# Surrogate-model predictions for real and hypothetical materials (not calculations)

Calculations on monoclinic Na15Li3Nb4H2PdO22 (space group P21/m) with ML-r2SCAN and HSE06 yield a static relative permittivity of 12.0. With ML-r2SCAN+rVV10 with HSE06 band edges, we obtain for a TmN (100) (Fm-3m)/InP (110) (F-43m) junction (remark: 4f levels left out) a valence band offset ΔEv (positive if lower in InP) of 0.18 eV. With ML-DFT-r2SCAN, we obtain for La2CuRuRh2 (space group Imma) an average linear thermal expansivity at T = 300 K of 10.3 ppm/°C. With ML-r2SCAN+rVV10, we obtain for amorphous In2O3-Ga2O3-SnO2 (22.9 mol% Ga2O3 and 16.5 mol% SnO2, balance In2O3) (remark: a learned potential made the glass) a density ρ of 6.52 g/cc. With ML-r2SCAN+rVV10, we obtain for Fm-3m HfN(100) on I-4 Cu2ZnSnSe4(100) (remark: this method failed a lab check) a W_sep of 1.69 J/m2. Calculations on Mg0.5Si0.5O0.91N0.39 on a Si substrate with ML-r2SCAN with hybrid band edges (remark: a learned potential made the glass; this method failed a lab check) yield a conduction-edge offset (Mg0.5Si0.5O0.91N0.39 relative to Si) of 1.82 eV. With ML-DFT-r2SCAN, we obtain for W3Ni on amorphous HfO2 with 7 O/nm² between them (remark: a learned potential made the glass; this method failed a lab check) an effective gate work function φm,eff of 4.49 eV. With ML-r2SCAN+rVV10, we obtain for C18H20Ag2Y4O6S2 (space group P-1) a formation energy from the elements of -0.64 eV atom⁻¹. With ML-r2SCAN+rVV10, we obtain for amorphous Hf0.42Zr0.3Mg0.15Si0.13O1.08N0.51 (remark: a learned potential made the glass) a density ρ of 6.90 g/cc. Calculations on a bilayer of PbCe2S4 with ML-r2SCAN+rVV10 (remark: this method failed a lab check) yield a work of separation W_sep of 0.361 J/m2. With ML-DFT-r2SCAN, we obtain for monoclinic ThHf2O6 (space group Cm) a predicted energy gap of 4.87 eV. Calculations on the (0 0 1) facet of monoclinic Bi8Al15IrAs8 (space group C2) with ML-DFT-r2SCAN yield a γ_surf of 0.66 J/m2. Calculations on 1L BiOBr/AuIn2 (111) with ML-r2SCAN+rVV10 with HSE06 band edges (remark: this method failed a lab check) yield a ΦBn of -0.41 eV. Calculations on Y vacancy hopping in monoclinic YSiP3 (space group P21/c) (ion charge: 3, path: the easiest) with ML-r2SCAN on a learned potential's paths yield a migration barrier of 1.71 eV. With ML-r2SCAN with HSE06 band edges, we obtain for the Si (110)/Ti2Pd3 interface, with segregated Al (remark: this method failed a lab check) a ΦBn of 0.54 eV. Calculations on KRb3Na4U4O16 (space group Pm) with ML-DFT-r2SCAN yield a hole effective mass mh* of 3.6 m_e. Calculations on the (0 0 1) facet of tetragonal GaHg2AgSe4 (space group I-42m) with ML-r2SCAN+rVV10 yield an ionisation energy of 5.53 eV. With ML-RPBE, we obtain for the (0 0 1) facet of tetragonal Pd4Ti2ZrSb4 (space group I-42m) a DFT-RPBE CO adsorption energy of -0.97 eV. With ML-r2SCAN+rVV10 with HSE06 band edges, we obtain for Te on the Mg site (Te_Mg) in tetragonal Mg2TeSe (space group P-4m2) (remark: further charges may be stable) a donor level (+/0) above Ev of 0.87 eV. With ML-DFT-r2SCAN, we obtain for monoclinic KGa2O2 (space group Cm) a predicted energy gap of 1.52 eV. With ML-HSE06 + spin-orbit coupling, we obtain for the ZnO/AlGaN (56.25% Al) heterojunction, strained to GaN (0001) (remark: this method failed a lab check) a conduction band offset ΔEc (positive if lower in ZnO) of 1.05 eV. With ML-HSE06 with spin-orbit coupling where it matters, averaged at 300 K, over all directions, we obtain for cubic hafnium nickel tin (space group F-43m) an average hole effective mass (HSE06) of 0.64 m_e. Calculations on tetragonal TiCdCu2S4 (space group P-42m) with ML-DFT-r2SCAN yield a hole effective mass mh* of 1.37 m_e. With ML-DFT-r2SCAN, we obtain for amorphous Zn43Si31Ni26 oxide (remark: a learned potential made the glass) a static dielectric constant of 9.1.